# Predictions of a model fitted to DFT (not simulated directly)

[ML-HSE06 + spin-orbit coupling] interface of Hg0.375Cd0.625Se0.5625Te0.4375 with Zn0.375Mg0.625Te on a (110) CdTe substrate (remark: this method failed a lab check): electron barrier from the first layer into the second = 1.56 eV
[ML-HSE06 + spin-orbit coupling] Al0.625Ga0.375As0.875P0.125/In0.5Ga0.5P on GaAs0.5P0.5(110) (remark: this method failed a lab check): electron barrier from the first layer into the second = 0.08 eV
[ML-HSE06 + spin-orbit coupling] Ge0.90625Sn0.09375/In0.9375Ga0.0625P on InP(001) (remark: this method failed a lab check): electron barrier from the first layer into the second = 0.27 eV
[ML-HSE06 + spin-orbit coupling] interface of GaAs with In0.1875Al0.8125As0.0625P0.9375 on a (001) GaAs substrate (remark: this method failed a lab check): electron barrier from the first layer into the second = -0.12 eV
[ML-HSE06 + spin-orbit coupling] interface of GaAs0.875Sb0.125 with In0.375Ga0.625As0.5625P0.4375 on a (001) AlAs0.3125P0.6875 substrate (remark: this method failed a lab check): electron barrier from the first layer into the second = -0.08 eV
[ML-HSE06 + spin-orbit coupling] interface of In0.3125Ga0.6875As0.3125Sb0.6875 with In0.25Al0.75Sb on a (001) In0.3125Ga0.6875As0.625Sb0.375 substrate (remark: this method failed a lab check): electron barrier from the first layer into the second = 0.53 eV
[ML-HSE06 + spin-orbit coupling] interface of Ge with Hg0.0625Mg0.9375S on a (001) InP substrate (remark: this method failed a lab check): electron barrier from the first layer into the second = 0.54 eV
[ML-HSE06 + spin-orbit coupling] interface of Al0.875Ga0.125P0.75Sb0.25 with AlAs0.0625P0.9375 on a (001) Si0.25Ge0.75 substrate (remark: this method failed a lab check): electron barrier from the first layer into the second = -0.27 eV